# Values estimated by a neural network for known or invented materials (not simulated directly)

With ML-r2SCAN+rVV10 with HSE06 band edges, we obtain for the tetragonal InGaAs2(100) [zincblende (110)]/cubic GeTe(110) heterojunction a band offset CBM(InGaAs2) − CBM(GeTe) of -0.3 eV. Calculations on hexagonal TiB2(0001) deposited on tetragonal MgSiAs2(100) with ML-r2SCAN+rVV10 yield a dipole potential step across the interface of 0.3 eV. With ML-DFT-r2SCAN, we obtain for Ag15Au4Ga in P4/mmm a σ_abs/V for a small spherical nanoparticle in water at λ = 400–700 nm of 35 μm²/μm³. With ML-DFT-r2SCAN, we obtain for GaHSe2 in I4/mcm an estimated smallest direct band-gap energy E_g,dir of 2.0 eV.